Surrogate-model predictions for real and hypothetical materials (not simulated directly):

compound; space group; system; theory; surface energy [J/m2]
(213) NaLiGeWN4 surface; I-4; -; ML-r²SCAN; 1.6
Mn5Al12; Amm2; (013) surface; ML-r²SCAN; 1.5